Calculated results with some random noise added

cubic BN, Mg occupying one B site and the Mg-on-B substitution side by side; approximate HSE06; equilibrium binding energy at the valence band's top: 0.44 eV